Predictions of a model fitted to DFT (not simulated directly):

Within ML-r²SCAN, ScHf4O5 [R-3m] is found to have a Debye temperature of 462 K.